Machine-learning estimates for materials that may not exist

Calculations on a fluorine interstitial in BaAlF5 in C2/c with ML-r2SCAN with HSE06 band edges (remark: further charges may be stable) yield a transition level below conduction band (0/-1) of 6.7 eV.

Calculations on a bromine-on-selenium substitution in Mg2P2Se6 in R-3 with ML-HSE06 hybrid DFT (remark: further charges may be stable) yield a transition level below conduction band (0/-1) of 1.5 eV.

With ML-r2SCAN with HSE06 band edges, we obtain for a selenium-on-phosphorus substitution in Na3BP2 in P2_1/c (remark: further charges may be stable) a transition level below conduction band (0/-1) of 0.6 eV.

Calculations on an arsenic-on-indium antisite defect in InAl2As3 in Cc with ML-HSE06 hybrid DFT (remark: further charges may be stable) yield a transition level below conduction band (0/-1) of 0.1 eV.

Calculations on a silver-on-calcium antisite defect in AgCaVO4 in Pnma with ML-DD-RSH-CAM (remark: further charges may be stable) yield a transition level below conduction band (0/-1) of 3.3 eV.

With ML-HSE06 hybrid DFT, we obtain for a nitrogen-on-tellurium substitution in Cs2Te3 in Pnma (remark: further charges may be stable) a transition level below conduction band (0/-1) of 0.3 eV.

Calculations on B on Si's site in SiC in P63mc with ML-r2SCAN with HSE06 band edges (remark: further charges may be stable) yield a transition level below conduction band (0/-1) of 2.7 eV.

With ML-HSE06 hybrid DFT, we obtain for the aluminum vacancy in ZnAl2As2Te in Cc (remark: further charges may be stable) a transition level below conduction band (0/-1) of 1.7 eV.

With ML-r2SCAN with HSE06 band edges, we obtain for a scandium-on-sulfur antisite defect in AuScS2 in P-4m2 (remark: further charges may be stable) a transition level below conduction band (0/-1) of 0.5 eV.

With ML-HSE06 hybrid DFT, we obtain for Ti on Nb's site in ScNbO4 in Cmcm (remark: further charges may be stable) a transition level below conduction band (0/-1) of 3.9 eV.

Calculations on a nitrogen-on-gallium antisite defect in Y6Al4Ga5N15 in C2/c with ML-HSE06 hybrid DFT (remark: further charges may be stable) yield a transition level below conduction band (0/-1) of 1.5 eV.

With ML-HSE06 hybrid DFT, we obtain for a chlorine-on-oxygen substitution in La4Zr3O12 in P1 (remark: further charges may be stable) a transition level below conduction band (0/-1) of 0.7 eV.

With ML-HSE06 hybrid DFT, we obtain for a phosphorus-on-zinc antisite defect in ZnAl2SiP4 in I-42m (remark: further charges may be stable) a transition level below conduction band (0/-1) of 0.4 eV.

With ML-r2SCAN with HSE06 band edges, we obtain for a silicon-on-arsenic antisite defect in ZnSiAs2 in I-42d (remark: further charges may be stable) a transition level below conduction band (0/-1) of 1.5 eV.

With ML-r2SCAN with HSE06 band edges, we obtain for N on O's site in Nb2WO8 in Cm (remark: further charges may be stable) a transition level below conduction band (0/-1) of 1.8 eV.

With ML-DD-RSH-CAM, we obtain for F on O's site in Sr2Sb2O7 in Imma (remark: further charges may be stable) a transition level below conduction band (0/-1) of 0.6 eV.

Calculations on Ge vacancy in K2Ba6Ge4O15 in P2/c with ML-r2SCAN with HSE06 band edges (remark: further charges may be stable) yield a transition level below conduction band (0/-1) of 3.0 eV.

With ML-r2SCAN+rVV10 with HSE06 band edges, we obtain for an arsenic-on-sulfur substitution in BaS3 in P2_1/m (remark: further charges may be stable) a transition level below conduction band (0/-1) of 1.0 eV.

With ML-HSE06 hybrid DFT, we obtain for F on O's site in Li8PbO6 in R-3 (remark: further charges may be stable) a transition level below conduction band (0/-1) of 0.7 eV.

With ML-HSE06 hybrid DFT, we obtain for Zn vacancy in Zn8Te7S in F-43m (remark: further charges may be stable) a transition level below conduction band (0/-1) of 1.8 eV.

Calculations on a nitrogen-on-oxygen substitution in InSc3O6 in Ia-3 with ML-HSE06 hybrid DFT (remark: further charges may be stable) yield a transition level below conduction band (0/-1) of 2.7 eV.

Calculations on a cobalt-on-tellurium substitution in GaTe in R3m with ML-r2SCAN+rVV10 with HSE06 band edges (remark: further charges may be stable) yield a transition level below conduction band (0/-1) of 0.9 eV.

With ML-HSE06 hybrid DFT, we obtain for the antimony vacancy in CaSb2O6 in P31c (remark: further charges may be stable) a transition level below conduction band (0/-1) of 1.9 eV.

With ML-HSE06 hybrid DFT, we obtain for F vacancy in C32H28F6Cl8O4Zn in P-1 (remark: further charges may be stable) a transition level below conduction band (0/-1) of 1.5 eV.

With ML-r2SCAN with HSE06 band edges, we obtain for a carbon-on-oxygen substitution in BiSb3O9 in P2_1/m (remark: further charges may be stable) a transition level below conduction band (0/-1) of 1.0 eV.

With ML-r2SCAN+rVV10 with HSE06 band edges, we obtain for Te vacancy in SrLa2Te4 in Cmcm (remark: further charges may be stable) a transition level below conduction band (0/-1) of 0.0 eV.

With ML-r2SCAN with HSE06 band edges, we obtain for interstitial Cl in Sc3O4Cl in Cmcm (remark: further charges may be stable) a transition level below conduction band (0/-1) of 4.0 eV.

Calculations on the rubidium vacancy in Rb6U3Zn3OF28 in P2_1 with ML-r2SCAN with HSE06 band edges (remark: further charges may be stable) yield a transition level below conduction band (0/-1) of 3.2 eV.

Calculations on a germanium interstitial in GeTa2O6 in Cc with ML-HSE06 hybrid DFT (remark: further charges may be stable) yield a transition level below conduction band (0/-1) of 0.9 eV.

Calculations on a fluorine-on-tellurium substitution in RuTe2 in Pnnm with ML-r2SCAN with HSE06 band edges (remark: further charges may be stable) yield a transition level below conduction band (0/-1) of 0.6 eV.

Calculations on Cd on Se's site in CdZn2Se3 in Fdd2 with ML-r2SCAN with HSE06 band edges (remark: further charges may be stable) yield a transition level below conduction band (0/-1) of 0.0 eV.

Calculations on Ge vacancy in TiGe4Te5 in Cm with ML-r2SCAN+rVV10 with HSE06 band edges (remark: further charges may be stable) yield a transition level below conduction band (0/-1) of 0.5 eV.